ML-r2SCAN predicts that Au2 Cu1 Mn3 (Cmmm, orthorhombic) has a best-axis ρλ of 12 ×10⁻¹⁶ Ω m².
ML-r2SCAN predicts that Ag2 Au4 Ho1 Mg3 Zn4 (C2/m, monoclinic) has a best-axis ρλ of 12 ×10⁻¹⁶ Ω m².
ML-r2SCAN+rVV10 gives Ca2 Pd4 Sr3 (C2/m, monoclinic) a best-axis ρλ of 23 ×10⁻¹⁶ Ω m².
ML-r2SCAN gives Ca3 La3 Pt14 Zn4 (F222, orthorhombic) a best-axis ρλ of 22 ×10⁻¹⁶ Ω m².
ML-r2SCAN gives Bi1 Ga4 Sb1 (Immm, orthorhombic) a best-axis ρλ of 15 ×10⁻¹⁶ Ω m².
ML-r2SCAN gives ScCoTiCu (P4mm) a best-axis ρλ of 11 ×10⁻¹⁶ Ω m².
ML-r2SCAN+U predicts that Cu9 Ga1 O11 Po1 V3 (R-3m, rhombohedral) has a best-axis ρλ of 41 ×10⁻¹⁶ Ω m².
ML-r2SCAN gives Pm21Pr7Si9Pt3 (P63mc) a best-axis ρλ of 40 ×10⁻¹⁶ Ω m².